To the reader: each result here is what a machine-learned model estimates the named functional would give, not a calculation or measurement. Some random noise has been added.

Method: ML-r2SCAN; property: interfacial dopant segregation energy; structure: a single Sb atom replacing Ge at the interface that Ge(111) forms with PdSi (remark: an idealized interface); value: about -1.5 eV.
Q: What is the ML-r2SCAN segregation energy (final minus initial energy as the dopant leaves the semiconductor interior for the best interface site) for an interface between MoNi<sub>4</sub> (relaxed from COD 1523776) and Si(111) containing an extra Au atom between lattice sites (remark: an idealized interface)? A: -1.7 eV.
Note that the ML-r2SCAN segregation energy for Fe at an interstitial site at the Si(110) face beneath a layer of V (remark: an idealized interface) is about -2.6 eV.
In the ML-r2SCAN description of one S atom in place of a host Si atom at the Pd (fcc)/Si(110) interface (remark: an idealized interface), the solute segregation energy (energy with the dopant at its preferred interface site less that with it in the semiconductor) is about -2.72 eV.
Q: What is the ML-r2SCAN segregation energy (energy change on moving the dopant from inside the semiconductor to its most stable interface site) for Bi at a site normally held by Si sitting between the Hf<sub>2</sub>La<sub>2</sub>O<sub>7</sub> film and the Si(001) surface (remark: an idealized interface; a learned potential made the glass)? A: -0.6 eV.
For the Ti<sub>5</sub>Si<sub>3</sub>/Ge(001) heterointerface hosting interstitial Fe (remark: an idealized interface), the ML-r2SCAN interfacial segregation energy (energy at the preferred interface site, taking the semiconductor interior as zero) is -2.62 eV.
For O at an interstitial site at an interface site in the Y<sub>0.8</sub>Al<sub>0.2</sub>O<sub>1.5</sub>/Si(001) stack (remark: an idealized interface; a learned potential made the glass), we find the ML-r2SCAN solute segregation energy (energy with the dopant at its preferred interface site less that with it in the semiconductor) to be -1.7 eV.
For the N interstitial placed at the ZrSi<sub>2</sub>-on-Si(110) interface (remark: an idealized interface), the bulk-to-interface transfer energy (dopant energy at the best interface site minus that in the semiconductor) at the ML-r2SCAN level of theory is -1.7 eV.
